Estimates for ideal, clean interfaces

At the ML-r2SCAN+rVV10 level, Pm-3n Nb3Ge(100) on R-3m Bi3Se4(0001) shows a work of interfacial separation of 2.8 J/m^2.

At the ML-r2SCAN+rVV10 level, Zr2Se(010) on top of Sn(101) shows a work of interfacial separation of 2.2 J/m^2.

According to ML-r2SCAN+rVV10, MgPd(110) on top of Dy(0001) has a work of interfacial separation of 2.5 J/m^2.

At the ML-r2SCAN+rVV10 level, Ni3S2(10-11) on top of SrO(100) (remark: this method failed a lab check: work of separation) shows a work of interfacial separation of 0.8 J/m^2.

According to ML-r2SCAN+rVV10, Cd(0001) on TaN-ended TaN(10−11) (tungsten carbide structure) (remark: this method has passed no lab check, and failed one on pairs that react) has a work of separation (WoS) of 1.7 J/m^2.

According to ML-r2SCAN+rVV10, VN(100) on top of MoC(11-20) has a work of interfacial separation of 3.4 J/m^2.

At the ML-r2SCAN+rVV10 level, Zr2Ni(211) on top of Li2Te(110) (remark: this method failed a lab check: work of separation) shows a work of interfacial separation of 1.2 J/m^2.

At the ML-r2SCAN+rVV10 level, ScAl3(111) on top of MgTi2O5(001) (remark: this method failed a lab check: work of separation) shows a work of interfacial separation of 1.4 J/m^2.

At the ML-r2SCAN+rVV10 level, PtS2(0001) on top of SiC2N4(111) shows a work of interfacial separation of 0.4 J/m^2.

According to ML-r2SCAN+rVV10, IrSi(010) on top of ThTe(111) has a work of interfacial separation of 3.1 J/m^2.

According to ML-r2SCAN+rVV10, GaAs(111)B on top of BeTe(111)B has a work of interfacial separation of 1 J/m^2.

At the ML-r2SCAN+rVV10 level, Ru(10-11) on top of Ac(111) shows a work of interfacial separation of 3.5 J/m^2.

At the ML-r2SCAN+rVV10 level, Pm-3n Nb3Sn(100) on Fd-3m Ge(100) (remark: this method failed a lab check: work of separation) shows a work of interfacial separation of 2.9 J/m^2.

According to ML-r2SCAN+rVV10, the Sb(0001)/β-YF3-structured YF3(001) interface (remark: this method failed a lab check: a work of adhesion's change between two substrates) has a work of separation (WoS) of 0.3 J/m^2.

At the ML-r2SCAN+rVV10 level, Rh2P(100) on top of LiPb(10-11) shows a work of interfacial separation of 2.7 J/m^2.

According to ML-r2SCAN+rVV10, SiC2N4(100) on top of LuTaO4(11-1) has a work of interfacial separation of 1 J/m^2.

According to ML-r2SCAN+rVV10, PdSi(011) on top of Gd2BiO2(001) has a work of interfacial separation of 2.4 J/m^2.

According to ML-r2SCAN+rVV10, TiB2(10-11) on top of Ag(110) has a work of interfacial separation of 2.2 J/m^2.

According to ML-r2SCAN+rVV10, MgBe2N2(10-11) on top of TlInTe2(110) has a work of interfacial separation of 0.4 J/m^2.

At the ML-r2SCAN+rVV10 level, Fe2B(101) on top of ferroelectric orthorhombic HfO2(100) (remark: this method failed a lab check: work of separation) shows a work of interfacial separation of 1.5 J/m^2.

According to ML-r2SCAN+rVV10, P6/mmm NdGa2(0001) on Fm-3m Ba2MgWO6(111) (remark: this method failed a lab check: work of separation) has a work of interfacial separation of 1.9 J/m^2.

According to ML-r2SCAN+rVV10, Im-3m V(100) on Cmcm TaB(111) has a work of interfacial separation of 5 J/m^2.

According to ML-r2SCAN+rVV10, Fe4N(100) on top of NbAs(001) has a work of interfacial separation of 4.6 J/m^2.

According to ML-r2SCAN+rVV10, VP(10-10) on top of WB(001) has a work of interfacial separation of 3.9 J/m^2.

According to ML-r2SCAN+rVV10, V3B2(201) on top of LaScO3(100) (remark: this method failed a lab check: work of separation) has a work of interfacial separation of 2.5 J/m^2.

At the ML-r2SCAN+rVV10 level, P-3m1 TiTe2(0001) on F-43m CdTe(100) (remark: this method failed a lab check: work of separation) shows a work of interfacial separation of 0.3 J/m^2.

According to ML-r2SCAN+rVV10, P6/mmm ThNi2(0001) on P21/m Nb2Se3(10-1) has a work of interfacial separation of 1.9 J/m^2.

At the ML-r2SCAN+rVV10 level, Fm-3m GeTe(100) on P63/mmc BaAgP(10-10) shows a work of interfacial separation of 0.7 J/m^2.

At the ML-r2SCAN+rVV10 level, V3Sn(100) on top of cubic C(110) (remark: this method failed a lab check: work of separation) shows a work of interfacial separation of 4.5 J/m^2.

According to ML-r2SCAN+rVV10, Li3As(10-10) on top of Cu2HgSiSe4(010) has a work of interfacial separation of 0.5 J/m^2.

According to ML-r2SCAN+rVV10, BaAg2(112) on top of Ru(10-10) has a work of interfacial separation of 2.7 J/m^2.

According to ML-r2SCAN+rVV10, Fm-3m KI(110) on I222 Ag2BaSnSe4(001) has a work of interfacial separation of 0.4 J/m^2.